Predictions of a model fitted to DFT for possibly hypothetical materials (not simulated directly).

Calculations on the La4Ir3 (110) surface (I-43d) with ML-r²SCAN yield a ΔE_ads(H2O) at the r²SCAN level of -0.81 eV.

With an ML model of the study of adsorption in HSE06+D4 (starting from r²SCAN+rVV10's structures), we obtain for the Th3AsN3 (21-31) surface (R3m) a HSE06-D4 E_ad of S of -1.75 eV.

Calculations on the (101) surface of Mg9PdSi10P20 (P1) with ML-RPBE yield a RPBE adsorption energy of H of -0.48 eV.

Calculations on the Mn2Ga6P (10-10) surface (P3m1) with an ML model of the study of adsorption in HSE06 (starting from r²SCAN's structures) yield a hybrid-DFT (HSE06) adsorption energy for *S of -1.06 eV.

With ML-RPBE, we obtain for the Hg2ZnS3 (061) surface (Cmc21) a RPBE adsorption energy of H of 0.78 eV.

Calculations on the TmAl4Fe3Si3Rh2 (211) surface (P4/mbm) with ML-RPBE yield a RPBE adsorption energy of S of -2.09 eV.

With ML-RPBE, we obtain for the Nb4SiN3 (0001) surface (P63/mmc) a RPBE adsorption energy of OH of -1.14 eV.

With an ML model of the study of adsorption in HSE06+D4 (starting from r²SCAN's structures), we obtain for the TiNb4Rh3 (001) surface (Pmmm) a HSE06-D4 adsorption energy of CO of -2.86 eV.